Rough figures, taken from calculations and perturbed at random.

Method: approximate HSE06 hybrid DFT; property: pair binding energy (energy cost of separating the pair) for neutral defects; structure: the H-vacancy pair (H_i–Va_S) in 2H-molybdenum(IV) sulfide; value: 1.2 eV.
The value we adopt for the approximate r2SCAN meta-GGA pair binding energy (energy cost of separating the pair) for (Ta_Hf–N_i)•••• formed from Ta_Hf• + N_i••• of the N-Ta pair (N_i–Ta_Hf) in monoclinic hafnium dioxide (remark: Ta_Hf–N_i can rearrange into a lower defect; N_i can rearrange into a lower defect) is -0.95 eV.
[approximate r2SCAN (VASP, unrelaxed)] The ΔE_seg (bulk reference) for Sb for Si in plane 1 (site 2, with 2 Ge and 2 Si as neighbours) at a contact of amorphous Ti0.50(Si,Ge)0.50 on Si0.5Ge0.5, sample 11 is about -1.15 eV.
Here the charge-state transition level (−1/−2) referenced to the VBM for the Zr-Si pair (Zr_Y–Si_Y) in cubic yttrium(III) oxide (Ia-3, No. 206) is given by approximate r2SCAN meta-GGA as about 4.8 eV.
Applied to the CuZn (110)–TiO2-terminated SrTiO3 (001) (cubic perovskite structure) interface (remark: this method failed a lab check: a work of adhesion's change between two substrates), approximate r2SCAN+rVV10 gives the work of separation W_sep as 0.8 J m⁻².
For reference, the approximate r2SCAN+rVV10 with HSE06 band edges hole barrier from the film into the substrate for the tetragonal BaTe2 (101)/tetragonal AlInAs2 (100) [zincblende (110)] heterojunction is about 0.0 eV.
The entry for Br as an interstitial at the interface of Si0.5Ge0.5 on Si(111) (1.95×10¹⁴ per cm²) (remark: another sort of site lies lower; the alloy is an ordered stand-in) records the approximate r2SCAN meta-GGA dopant energy at the interface relative to that in bulk Si0.5Ge0.5 as 0.02 eV.
For the pair binding energy (energy cost of separating the pair) for neutral defects for a vacancy of Ga next to a vacancy of N in wurtzite GaN (P63mc), the approximate HSE06 hybrid DFT value is 4.1 eV.
We consider the zircon-type GdVO4 (110)/monoclinic Ba3P14 (010) heterojunction (remark: 4f levels left out), for which the approximate r2SCAN+rVV10 with HSE06 band edges hole barrier from the film into the substrate is -3.10 eV.
At the approximate HSE06 hybrid DFT level, the metastable charge-state transition level (+4/+3) under the CBM for the N-Mg pair (N_O–Mg_Zn) in indium gallium zinc oxide (P2/m, No. 10, ordered alloy phase) (remark: Mg_Zn–N_O(+4) has rearranged away from the named sites; Mg_Zn–N_O(+4) may not be converged) is 1.97 eV.
